* Cd1 Cu2 S3 Se1 Si1 (space group Cm, No. 8): ML-r2SCAN energy separation to the next conduction band 1.09 eV
* Cd2 Fr5 Tl11 (space group Amm2, No. 38): ML-r2SCAN universal elastic anisotropy index 0.54
* Y3InAu3BrO4 (space group P-1): ML-r²SCAN shifted to the HSE06 gap estimated energy difference ΔE (absorption onset minus band gap) 0.383 eV
* C2 Fe2 Tb1 (space group I4/mmm, No. 139): ML-r2SCAN density 8.51 g/cm³
* NbIr₃(100) grown on RbCl(100): ML-r²SCAN+rVV10 interface dipole potential 2.92 eV
* Sc3Pt2V (space group P4/mmm): ML-r2SCAN rms band velocity at the Fermi level 3.80 ×10⁵ m/s
* C1 In1 N1 Sc3 (space group R3, No. 146): ML-r2SCAN ρλ along the worst axis 126 ×10⁻¹⁶ Ω m²
* Po2 Sc20 Te3 W10 (space group I4̄2m, No. 121): ML-r2SCAN vibrational Helmholtz energy A_vib at 200 K 5.3 meV atom⁻¹